# Surrogate-model predictions for materials that may not exist (not calculations)

Within ML-DFT-r2SCAN, a (001)-oriented monoclinic SrGa2As2 surface (P2/m) (from the bulk band edges) is found to have an electron affinity χ of 2.84 eV. Within ML-DFT-r2SCAN, a (001)-oriented monoclinic AuSbO4 surface (C2/c) (from the bulk band edges) is found to have an electron affinity χ of 5.51 eV. Within ML-DFT-r2SCAN, the (121) surface of Ra2LuGaO5 (Imma) (from the bulk band edges) is found to have an electron affinity χ of 1.17 eV. The (01-12) surface of La2NiOsO6 (R-3) (from the bulk band edges) was studied in ML-DFT-r2SCAN, where its electron affinity χ equals 3.21 eV. The (01-12) surface of KPO2NH (R-3) (from the bulk band edges) was studied in ML-DFT-r2SCAN, where its electron affinity χ equals 0.02 eV. a (11-20)-oriented trigonal ordered Ba0.6Ca0.4O surface (P3) (from the bulk band edges) was studied in ML-DFT-r2SCAN, where its electron affinity χ equals 0.28 eV. The (100) surface of CuF4 (C2/c) (from the bulk band edges) was studied in ML-r²SCAN+U+rVV10, where its electron affinity χ equals 8.07 eV. Within ML-DFT-r2SCAN, a (110)-oriented orthorhombic KLa2CuS4 surface (Cmc2_1) (from the bulk band edges) is found to have an electron affinity χ of 3.12 eV.